Machine-learning estimates, not calculations

monoclinic HfO2 in P21/c, carbon at an oxygen site next to tungsten substituting for hafnium by ML-HSE06 → binding energy of the +8 complex -2.31 eV